Calculated results with some random noise added

{"compound": "diamond cubic Si", "space_group": "Fd-3m", "system": "S occupying one Si site paired with N substituting for Si at nearest-neighbour distance", "method": "approximate HSE06", "charge-conserving binding energy for N_Si(0) + S_Si(+1) → N_Si–S_Si(+1) [eV]": 2.91}
{"compound": "monoclinic HfO2", "space_group": "P21/c", "system": "C on O's site next to Ti on Hf's site", "method": "approximate HSE06", "remark": "some electrons of C_O–Ti_Hf(-3) may be the host's own", "binding energy (Fermi level at the conduction band's bottom) [eV]": -1.3}
{"compound": "wurtzite AlN", "system": "C_N substitution paired with a Ca atom occupying an Al site", "method": "approximate HSE06", "charge-conserving binding energy for C_N(0) + Ca_Al(-1) → C_N–Ca_Al(-1) [eV]": 1.08}
{"compound": "4H-SiC", "system": "substitutional P on the C site and B at a site normally held by C side by side", "method": "approximate HSE06", "binding energy (positive if they attract) (between neutral defects) [eV]": 2.56}
{"compound": "wurtzite GaN", "space_group": "P63mc", "system": "complex of a lithium atom occupying a gallium site and an extra, interstitial hydrogen atom", "method": "approximate HSE06", "neutral binding energy [eV]": 4.33}
{"compound": "zinc-blende GaAs", "system": "gallium substituting for arsenic beside boron replacing a gallium atom", "method": "approximate HSE06", "remark": "B_Ga–Ga_As can rearrange into a lower defect", "complex binding energy, B_Ga(0) + Ga_As(+1) → B_Ga–Ga_As(+1) [eV]": 0.39}
{"compound": "beta-Si3N4", "system": "one Hf atom in place of a host Si atom with O at an interstitial site as its nearest neighbour", "method": "approximate HSE06", "binding energy, neutral complex from neutral partners [eV]": 0.71}
{"compound": "hexagonal La2O3", "system": "Hf on La's site next to Sr on La's site", "method": "approximate HSE06", "binding energy of the complex formed via Hf_La(+1) + Sr_La(-1) → Hf_La–Sr_La(0) [eV]": 0.17}
{"compound": "β-Ga2O3", "system": "nearest-neighbour pair of Ti at a site normally held by Ga and the N-on-O substitution", "method": "approximate HSE06", "energy released by the reaction N_O(0) + Ti_Ga(+1) → N_O–Ti_Ga(+1) [eV]": 0.23}
{"compound": "monoclinic ZrO2", "space_group": "P21/c", "system": "nearest-neighbour pair of N occupying one O site and a vacant O site", "method": "approximate HSE06", "remark": "the host may rearrange around N_O–v_O(+7); N_O–v_O(+7) may not be converged", "equilibrium binding energy at the host's own trapped hole's level [eV]": -0.95}
{"compound": "alpha-Al2O3", "space_group": "R-3c", "system": "C_Al-Cl_O pair", "method": "approximate HSE06", "remark": "C_Al–Cl_O(-2) can rearrange into a lower defect; C_Al–Cl_O(-2) has rearranged away from the named sites; C_Al–Cl_O can rearrange into a lower defect; the host may rearrange around C_Al(-3)", "energy lowering upon pairing, C_Al(-3) + Cl_O(+1) → C_Al–Cl_O(-2) [eV]": 3.34}
{"compound": "orthorhombic Si2N2O", "system": "single N atom replacing O with one C atom in place of a host N atom as its nearest neighbour", "method": "approximate HSE06", "equilibrium binding energy at the valence band's top [eV]": 0.69}
{"compound": "C", "space_group": "Fd-3m", "system": "nearest-neighbor pair of substitutional Be on the C sublattice and Be on the C site", "method": "approximate HSE06", "association energy for Be_C(-1) + Be_C(-1) → Be_C–Be_C(-2) [eV]": 2.52}
{"compound": "α-quartz SiO2", "system": "Al on Si's site next to interstitial K", "method": "approximate HSE06", "energy gain upon Al_Si(-1) + K_i(+1) → Al_Si–K_i(0) [eV]": 1.63}
{"compound": "zinc-blende GaP", "space_group": "F-43m", "system": "Cd on Ga's site next to a vacancy of P", "method": "approximate HSE06", "remark": "v_P can rearrange into a lower defect", "association energy for Cd_Ga(-1) + v_P(-1) → Cd_Ga–v_P(-2) [eV]": 0.56}
{"compound": "zinc-blende InP", "space_group": "F-43m", "system": "nearest-neighbor pair of S substituting for P and a P_In substitution", "method": "approximate HSE06", "binding energy (positive if they attract) (P_In(0) + S_P(+1) → P_In–S_P(+1)) [eV]": 0.73}